## VCrMnO4 (Imma)
ML-r²SCAN+U results
bulk elastic modulus: 182 GPa

## copper containing dissolved germanium at 900 kelvin
ML-r2SCAN results
grain boundary segregation free energy: -0.37 eV

## glassy Sn–Ga–Ge–O (13.8 at.% Sn, 12.8 at.% Ga, 8.9 at.% Ge and 64.5 at.% O)
ML-r2SCAN results
remark: a learned potential made the glass
static dielectric constant: 12.0

## Zn3BSbN2 (Pm-3m)
ML-HSE06 results
predicted Eg: 0.29 eV

## K(110)/TiSi-terminated Ti5Si3(10−11) interface
ML-r²SCAN+rVV10 results
remark: this method failed a lab check
work of separation: 0.96 J/m²

## Y2HfO5 (Cmcm)
ML-r2SCAN results
remark: without LO-TO splitting
ω_max(Γ): 708 cm-1

## Hg0.625Mg0.375Te/Zn0.375Cd0.625Te on Hg0.0625Cd0.9375Te(001)
ML-HSE06 + spin-orbit coupling results
remark: this method failed a lab check
barrier height for electrons going from the first layer to the second layer: 0.53 eV

## (1-10) Ta8Ti7CaC16 surface (P-1)
ML-r2SCAN results
electron work function: 3.48 eV

## P11H12S5 (P1)
ML-HSE06 results
predicted Eg: 3.20 eV

## Ba3Si3NiGe3Pt14 (P31m)
ML-r2SCAN results
elastic shear modulus: 40.5 GPa

## SrTe2S (P-421m)
ML-r²SCAN+rVV10 results
remark: without LO-TO splitting
ω_max(Γ): 291 cm-1

## tetragonal HfO2(101)/Si2CN4(100) stack, fit 2
ML-r²SCAN+rVV10 with HSE06 band edges results
barrier height for holes going from the film to the substrate: -1.37 eV

## MoSr6O8 (R-3)
ML-r²SCAN+U+rVV10 results
predicted Eg: 1.40 eV

## LaPaO4 (Pbcm)
ML-r2SCAN results
hole mass: 1.66 m_e

## glassy B–Ga–Nb–O (26.5 at.% B, 8.1 at.% Ga, 3.8 at.% Nb and 61.5 at.% O)
ML-r²SCAN+rVV10 results
remark: a learned potential made the glass
elastic modulus: 43.8 GPa

## tungsten (W) (Pm-3n), Cr in dilute solid solution
ML-r2SCAN results
solution energy referenced to the solute's elemental chemical potential: 0.40 eV

## glassy B–Sr–O (24.2 at.% B, 19.8 at.% Sr and 56 at.% O)
ML-r²SCAN+rVV10 results
remark: a learned potential made the glass
mass density: 3.55 g/cm³

## (0001) Mg3VSc2 surface (R-3m)
ML-r2SCAN results
electron work function: 3.46 eV

## CaAs2F12 (C2)
ML-r²SCAN+rVV10 results
remark: without LO-TO splitting
ω_max(Γ): 750 cm-1

## ZnGa2SiN4 (I-42m)
ML-r2SCAN results
ε(0): 9.6

## Rh2Ta4C (Fd-3m)
ML-r²SCAN, quasi-harmonic to first order results
direction-averaged linear expansion coefficient αL(300 K) computed with the r2SCAN functional: 6.3 ppm/K

## SrAlF5 (P21/c), (001) surface, from the bulk band edges
ML-HSE06 results
ionisation energy: 9.78 eV

## WMoGa2Sc2N8 (Pnma)
ML-r²SCAN, quasi-harmonic to first order results
direction-averaged linear expansion coefficient αL(300 K) computed with the r2SCAN functional: 4.3 ppm/K

## Al3IrSc3Si2 (P-62m)
ML-r2SCAN results
ρ(300 K): 36.2 uOhm cm

## magnesium pyrovanadate (Mg2V2O7) (C2/c)
ML-HSE06 results
ε_inf: 3.19

## TaMg2BO6 (Pnma)
ML-r2SCAN results
electron effective mass m*: 3.4 m_e

## rhodium containing dissolved nickel at 650 kelvin
ML-r2SCAN results
grain boundary segregation free energy: -0.21 eV

## IrRhZr2Ge2 (Pm), rhodium vacancy (VRh)
ML-DD-RSH-CAM results
remark: further charges may be stable
(+/0) level relative to the valence band maximum: 1.10 eV

## InP0.875As0.125/CdSe0.375S0.625 heterostructure on GaAs(001)
ML-HSE06 + spin-orbit coupling results
remark: this method failed a lab check
barrier height for electrons going from the first layer to the second layer: -0.33 eV

## In0.9375Al0.0625As0.875Sb0.125/Zn0.4375Cd0.5625S0.3125Te0.6875 heterostructure on ZnTe(001)
ML-HSE06 + spin-orbit coupling results
remark: this method failed a lab check
barrier height for electrons going from the first layer to the second layer: 0.73 eV

## K(110)/WSi2(101) interface
ML-r²SCAN+rVV10 results
remark: this method failed a lab check
work of separation: 1.28 J/m²

## ScNiSi on AlGaN2(000-1)
ML-r2SCAN results
interfacial energy: 0.37 J/m²